Formula; Symmetry; Functional; Remark; Result
a-Si₀.₅₄Mg₀.₃₂La₀.₁₄O₁.₀₃₆N₀.₃₈₃; -; ML-r2SCAN+rVV10; a learned potential made the glass; avg. CN of cations 4.7
CrHgTeO₆; P312; ML-r2SCAN meta-GGA; -; hole effective mass along c 4 mₑ
PdSn₄/α-Ga₂O₃(0001); -; ML-r2SCAN with HSE06 band edges; this method failed a lab check; φ_Bp 3.2 eV
film of HfTe₃(001) [P2₁/m] on HfZrO₄(001) [P2₁] [ferroelectric hafnia (100)]; -; ML-r2SCAN+rVV10 with HSE06 band edges; this method failed a lab check; φ_Bp 3.3 eV